- CaAl2VO6 (space group P21/c): ML-r2SCAN+U shifted to the HSE06 gap refractive index at long wavelengths 1.9
- SrTi2RuW2O11 (space group Cc), (33-1) surface, from the bulk band edges: ML-r2SCAN+U electron affinity 4.1 eV
- MgBeSi2P4 (space group I-4): ML-r²SCAN vibrational free energy (200 K) 52 meV/atom
- Mg2TcGaN4 (space group Pmn21): ML-r²SCAN estimated least direct gap slope with log volume -0.5 eV
- Ra2VO2F5 (space group P-1): ML-r2SCAN with spin–orbit coupling valence spin splitting coefficient α 0.000 eV Å
- Sm2Pd5Cu5 (space group Cmmm): ML-r²SCAN transverse sound speed 2.3 km/s
- I-42m Zr3GeO8(001) on P4/mmm Ca3BN3(110): ML-r2SCAN+rVV10 shortest distance across 2.1 Å
- SrTaO3 (space group P4/mbm): ML-r²SCAN reflectance (dip in reflectance) 2 %